At the ML-r2SCAN+rVV10 level, Sc3BiSe6 in P21/m shows a CBM effective mass of 1.21 mₑ.
According to an ML model of a learned potential, amorphous Ge₃S₅₂Se₃₁Si₁₄ has a volumetric mass density of 2.52 g/cm^3.
According to ML-r2SCAN with HSE06 band edges, GaAs(001) covered by PtSn₄ (remark: this method failed a lab check) has an n-type Schottky barrier of 0.70 eV.
According to ML-r2SCAN with HSE06's shift, amorphous SiO₂-B₂O₃-GeO₂-Na₂O (23.2 mol% GeO₂, 13.4 mol% B₂O₃ and 8.5 mol% Na₂O, balance SiO₂) (remark: a learned potential made the glass; this method failed a lab check) has an estimated band gap energy by the Tauc method of 5.83 eV.
According to ML-r2SCAN+rVV10, K₅AuCl₄ in C2/m, no. 12 has a CBM effective mass of 0.87 mₑ.
According to ML-r2SCAN+rVV10, HfS₂ monolayer on a Mo(110) electrode has a work of separation without relaxation of 2.07 J/m².
According to ML-DFT-r2SCAN, a (403̄)-oriented surface of K₂LaSc₅Te₁₀ in C2/m, no. 12 has a surface energy γ of 0.34 J/m².
At the ML-DFT-HSE06 level, Ra2Bi14Mo6S3O41 in C2/m shows an optical dielectric constant of 4.89.
According to ML-r2SCAN+rVV10, Tl(0001) on Sr-terminated orthorhombic perovskite-type SrZrO₃(101) (remark: this method failed a lab check) has an interface separation energy of 0.59 J/m².
At the ML-r2SCAN+rVV10 level, Tl(0001) on ZrSi2(111) (C49 structure) (remark: this method failed a lab check) shows an interface separation energy of 1.05 J/m².
According to ML-DFT-r2SCAN, SnSi in Pm-3m has a mean linear CTE at 300 K of 16.8 10⁻⁶/K.
At the ML-DFT-HSE06 level, Rb₂AgSb in Cmcm, no. 63 shows an optical dielectric constant of 6.02.
According to ML-r2SCAN+rVV10 with HSE06 band edges, DyNiSb(100) on top of BaSnO₃(110) (remark: 4f levels left out) has a valence-band offset (DyNiSb minus BaSnO₃) of 3.21 eV.
At the ML-r2SCAN+rVV10 level, Cs₂KSiF₇ in P4/mbm, no. 127 (remark: without LO-TO splitting) shows a highest optical phonon frequency at Γ of 739 cm^-1.
At the ML-PBE0 level, KSc2TaO6 in R-3 shows a total (electronic + ionic) dielectric constant of 12.6.
At the ML-DFT-r2SCAN level, SbBiO₄ in C2/c, no. 15 (remark: without LO-TO splitting) shows a highest optical phonon frequency at Γ of 721 cm^-1.